Neural-network predictions for materials that may not exist (not simulated directly).

1. AlGaSb₂(110) covered by Ta₂AlC: ML-r²SCAN with HSE06 band edges (remark: this method failed a lab check) electron Schottky barrier 0.20 eV
2. AlGaAs₂(001) covered by V₃Rh: ML-r²SCAN with HSE06 band edges (remark: this method failed a lab check) electron Schottky barrier 0.96 eV
3. InP(110) covered by ScGa₃: ML-r²SCAN with HSE06 band edges (remark: this method failed a lab check) electron Schottky barrier 0.17 eV
4. β-Ga₂O₃(100) covered by YPb₃: ML-r²SCAN with HSE06 band edges (remark: this method failed a lab check) electron Schottky barrier 0.21 eV
5. In₂AsP(001) covered by VNi₃: ML-r²SCAN with HSE06 band edges (remark: this method failed a lab check) electron Schottky barrier 0.02 eV
6. c-BN(001) covered by RhIn: ML-r²SCAN with HSE06 band edges (remark: this method failed a lab check) electron Schottky barrier 3.52 eV
7. Ga₂AsP(110) covered by Mg: ML-r²SCAN with HSE06 band edges (remark: this method failed a lab check) electron Schottky barrier 0.97 eV
8. Si(110) covered by Sc₅Si₃, with Ge segregated at the interface: ML-r²SCAN with HSE06 band edges (remark: this method failed a lab check) electron Schottky barrier 0.25 eV
9. AlP(110) covered by VPt₂: ML-r²SCAN with HSE06 band edges (remark: this method failed a lab check) electron Schottky barrier 0.84 eV
10. AuCu3 on 4H-SiC(000-1): ML-r²SCAN with HSE06 band edges (remark: this method failed a lab check) electron Schottky barrier 1.39 eV
11. 6H-SiC(000-1) covered by V₃Pd: ML-r²SCAN with HSE06 band edges (remark: this method failed a lab check) electron Schottky barrier 1.04 eV
12. ZnO(000-1) covered by Zr₅Te₄: ML-r²SCAN with HSE06 band edges (remark: this method failed a lab check) electron Schottky barrier 0.10 eV
13. CoAl on InAs(001): ML-r²SCAN with HSE06 band edges (remark: this method failed a lab check) electron Schottky barrier -0.40 eV
14. AlGaN₂(10-10) covered by ZrNi: ML-r²SCAN with HSE06 band edges (remark: this method failed a lab check) electron Schottky barrier 1.58 eV
15. MgIr2 on InAlAs2(001): ML-r²SCAN with HSE06 band edges (remark: this method failed a lab check) electron Schottky barrier 0.47 eV
16. Ni2P on Si(001): ML-r²SCAN with HSE06 band edges (remark: this method failed a lab check) electron Schottky barrier 0.55 eV
17. 4H-SiC(0001) covered by Pt₂Sn₃: ML-r²SCAN with HSE06 band edges (remark: this method failed a lab check) electron Schottky barrier 1.56 eV
18. β-Ga₂O₃(010) covered by C₄₉-TiSi₂: ML-r²SCAN with HSE06 band edges (remark: this method failed a lab check) electron Schottky barrier 0.17 eV
19. Ge(110) covered by LaIr₂: ML-r²SCAN with HSE06 band edges (remark: this method failed a lab check) electron Schottky barrier 0.56 eV
20. 4H-SiC(0001) covered by Ru: ML-r²SCAN with HSE06 band edges (remark: this method failed a lab check) electron Schottky barrier 1.93 eV
21. β-Ga₂O₃(001) covered by TaSn₂: ML-r²SCAN with HSE06 band edges (remark: this method failed a lab check) electron Schottky barrier 0.39 eV
22. ZrMo2 on AlGaN2(10-10): ML-r²SCAN with HSE06 band edges (remark: this method failed a lab check) electron Schottky barrier 1.65 eV
23. Ge(001) covered by RhGe: ML-r²SCAN with HSE06 band edges (remark: this method failed a lab check) electron Schottky barrier 0.67 eV
24. MoB on Si(110), with segregated Se: ML-r²SCAN with HSE06 band edges (remark: this method failed a lab check) electron Schottky barrier 0.31 eV